{"formula": "Zr2CrGa3", "sg": "#123", "xc": "ML-r2SCAN", "modulus of rigidity (G) [GPa]": 63}
{"formula": "Ti6In2Fe4O21", "sg": "#4", "xc": "ML-r2SCAN+U", "modulus of rigidity (G) [GPa]": 82}
{"formula": "ZrFe4C4", "sg": "#164", "xc": "ML-PBEsol", "modulus of rigidity (G) [GPa]": 123}
{"formula": "Hg2SnGeP4", "sg": "P21", "xc": "ML-r2SCAN", "modulus of rigidity (G) [GPa]": 34.9}
{"formula": "Rb2Ag2LiS4", "sg": "Fddd", "xc": "ML-r2SCAN+rVV10", "modulus of rigidity (G) [GPa]": 10.5}
{"formula": "Fr2Rb9Ni2Br3O7", "sg": "#31", "xc": "ML-r2SCAN", "modulus of rigidity (G) [GPa]": 8.9}
{"formula": "Sc7Cu3Ge2S9", "sg": "#121", "xc": "ML-r2SCAN+rVV10", "modulus of rigidity (G) [GPa]": 54}
{"formula": "Y2AgNiO5", "sg": "#143", "xc": "ML-r2SCAN+U", "modulus of rigidity (G) [GPa]": 45.5}
{"formula": "LiMgFeO3", "sg": "Imm2", "xc": "ML-r2SCAN+U", "modulus of rigidity (G) [GPa]": 104}
{"formula": "MgIn3AsSe4", "sg": "#160", "xc": "ML-r2SCAN", "modulus of rigidity (G) [GPa]": 14.7}
{"formula": "Ni9RuCu2", "sg": "P-3m1", "xc": "ML-r2SCAN", "modulus of rigidity (G) [GPa]": 96}
{"formula": "Nd2Co2F", "sg": "#194", "xc": "ML-r2SCAN+rVV10", "modulus of rigidity (G) [GPa]": 33.9}
{"formula": "Mg7Mn5Fe5Ge6O32", "sg": "#2", "xc": "ML-r2SCAN+U", "modulus of rigidity (G) [GPa]": 72}
{"formula": "Sc3V3Mo3C8", "sg": "#111", "xc": "ML-r2SCAN", "modulus of rigidity (G) [GPa]": 150}
{"formula": "SmGa2", "sg": "P6/mmm", "xc": "ML-r2SCAN", "modulus of rigidity (G) [GPa]": 63}
{"formula": "La3Pd2Cu", "sg": "#11", "xc": "ML-r2SCAN", "modulus of rigidity (G) [GPa]": 13.7}